A fitted model's guesses for possibly hypothetical materials (not first-principles results)

At the ML-r²SCAN+rVV10 with HSE06 band edges level, Zn vacancy in Al2ZnSiTe2Se2 (space group Fmm2) (remark: further charges may be stable) shows a (0/−1) charge transition level above the VBM of 0.36 eV. According to ML-HSE06, a N_{O} center in (H3O)LiSO4 (space group Pna21, no. 33) (remark: further charges may be stable) has a (0/−1) charge transition level above the VBM of 2.06 eV. At the ML-HSE06 level, a Li_{Ca} center in Ca3Zn3Te2O12 (space group Ia-3d, no. 230) (remark: further charges may be stable) shows a (0/−1) charge transition level above the VBM of 0.76 eV. At the ML-r²SCAN with HSE06 band edges level, a Va_{P} center in phosphorus pentoxide (space group P41212, no. 92) (remark: further charges may be stable) shows a (0/−1) charge transition level above the VBM of 2.59 eV.